compound  theory  remark  Vth change [V]
a-SiO$_2$/a-HfO$_2$ (oxide layer: 75% Ga + 25% C)  ML-r²SCAN  a learned potential made the glass; this method failed a lab check; the HfO2 is largely crystalline  0.055
a-SiO$_2$/a-HfO$_2$ (oxide layer: 50% Ga + 50% Na)  ML-r²SCAN  a learned potential made the glass; this method failed a lab check; the HfO2 is largely crystalline  -0.855
amorphous SiO2/HfO2 with an oxide layer of Yb  ML-r²SCAN  a learned potential made the glass; this method failed a lab check; the HfO2 is largely crystalline  -0.253
a-SiO$_2$/a-HfO$_2$ (oxide layer: 75% Ta + 25% Nd)  ML-r²SCAN  a learned potential made the glass; this method failed a lab check; the HfO2 is largely crystalline  -0.223
a-SiO$_2$/a-HfO$_2$ (oxide layer: 50% Nd + 50% Y)  ML-r²SCAN  a learned potential made the glass; this method failed a lab check; the HfO2 is largely crystalline  -0.505
amorphous SiO2/HfO2 with an oxide layer of 75% Ga and 25% Lu  ML-r²SCAN  a learned potential made the glass; this method failed a lab check; the HfO2 is largely crystalline  0.026
a-SiO$_2$/a-HfO$_2$ (oxide layer: 75% Lu + 25% Mo)  ML-r²SCAN  a learned potential made the glass; this method failed a lab check; the HfO2 is largely crystalline  -0.153
amorphous SiO2/HfO2 with an oxide layer of 50% Ca and 50% Bi  ML-r²SCAN  a learned potential made the glass; this method failed a lab check; the HfO2 is largely crystalline  -0.858
a-SiO$_2$/a-HfO$_2$ (oxide layer: 50% Te + 50% Mg)  ML-r²SCAN  a learned potential made the glass; this method failed a lab check; the HfO2 is largely crystalline  -0.534
amorphous SiO2/HfO2 with an oxide layer of 75% La and 25% Tc  ML-r²SCAN  a learned potential made the glass; this method failed a lab check; the HfO2 is largely crystalline  -0.533
a-SiO$_2$/a-HfO$_2$ (oxide layer: 50% Rb + 50% Sn)  ML-r²SCAN  a learned potential made the glass; this method failed a lab check; the HfO2 is largely crystalline  -1.112
a-SiO$_2$/a-HfO$_2$ (oxide layer: 75% V + 25% Te)  ML-r²SCAN  a learned potential made the glass; this method failed a lab check; the HfO2 is largely crystalline  -0.474
amorphous SiO2/HfO2 with an oxide layer of 75% Ga and 25% V  ML-r²SCAN  a learned potential made the glass; this method failed a lab check; the HfO2 is largely crystalline  0.076
a-SiO$_2$/a-HfO$_2$ (oxide layer: 75% Pm + 25% Nd)  ML-r²SCAN  a learned potential made the glass; this method failed a lab check; the HfO2 is largely crystalline  -0.561
a-SiO$_2$/a-HfO$_2$ (oxide layer: 75% U + 25% Rb)  ML-r²SCAN  a learned potential made the glass; this method failed a lab check; the HfO2 is largely crystalline  -0.574
a-SiO$_2$/a-HfO$_2$ (oxide layer: 50% Gd + 50% Mg)  ML-r²SCAN  a learned potential made the glass; this method failed a lab check; the HfO2 is largely crystalline  -0.408
a-SiO$_2$/a-HfO$_2$ (oxide layer: 75% Ca + 25% Lu)  ML-r²SCAN  a learned potential made the glass; this method failed a lab check; the HfO2 is largely crystalline  -0.737
a-SiO$_2$/a-HfO$_2$ (oxide layer: 75% Pa + 25% W)  ML-r²SCAN  a learned potential made the glass; this method failed a lab check; the HfO2 is largely crystalline  -0.237
a-SiO$_2$/a-HfO$_2$ (oxide layer: 75% Be + 25% Tc)  ML-r²SCAN  a learned potential made the glass; this method failed a lab check; the HfO2 is largely crystalline  -0.003
amorphous SiO2/HfO2 with an oxide layer of 75% Be and 25% Lu  ML-r²SCAN  a learned potential made the glass; this method failed a lab check; the HfO2 is largely crystalline  -0.034
a-SiO$_2$/a-HfO$_2$ (oxide layer: 75% Mg + 25% Sc)  ML-r²SCAN  a learned potential made the glass; this method failed a lab check; the HfO2 is largely crystalline  -0.312
a-SiO$_2$/a-HfO$_2$ (oxide layer: 50% Ba + 50% Ga)  ML-r²SCAN  a learned potential made the glass; this method failed a lab check; the HfO2 is largely crystalline  -0.747
amorphous SiO2/HfO2 with an oxide layer of 50% Ce and 50% Li  ML-r²SCAN  a learned potential made the glass; this method failed a lab check; the HfO2 is largely crystalline  -0.726
a-SiO$_2$/a-HfO$_2$ (oxide layer: 50% V + 50% Ra)  ML-r²SCAN  a learned potential made the glass; this method failed a lab check; the HfO2 is largely crystalline  -0.778
a-SiO$_2$/a-HfO$_2$ (oxide layer: 50% Pb + 50% Po)  ML-r²SCAN  a learned potential made the glass; this method failed a lab check; the HfO2 is largely crystalline  -0.890
a-SiO$_2$/a-HfO$_2$ (oxide layer: 50% Mg + 50% In)  ML-r²SCAN  a learned potential made the glass; this method failed a lab check; the HfO2 is largely crystalline  -0.265
a-SiO$_2$/a-HfO$_2$ (oxide layer: 50% Nd + 50% P)  ML-r²SCAN  a learned potential made the glass; this method failed a lab check; the HfO2 is largely crystalline  -0.439
a-SiO$_2$/a-HfO$_2$ (oxide layer: 75% Yb + 25% Zr)  ML-r²SCAN  a learned potential made the glass; this method failed a lab check; the HfO2 is largely crystalline  -0.199
amorphous SiO2/HfO2 with an oxide layer of 50% Tm and 50% Ca  ML-r²SCAN  a learned potential made the glass; this method failed a lab check; the HfO2 is largely crystalline  -0.601
amorphous SiO2/HfO2 with an oxide layer of Nd, at 3.6×10¹⁴ cations/cm²  ML-r²SCAN  a learned potential made the glass; this method failed a lab check; the HfO2 is largely crystalline  -0.574
a-SiO$_2$/a-HfO$_2$ (oxide layer: 50% Ca + 50% Pb)  ML-r²SCAN  a learned potential made the glass; this method failed a lab check; the HfO2 is largely crystalline  -0.888
amorphous SiO2/HfO2 with an oxide layer of 75% Rb and 25% Na  ML-r²SCAN  a learned potential made the glass; this method failed a lab check; the HfO2 is largely crystalline  -2.124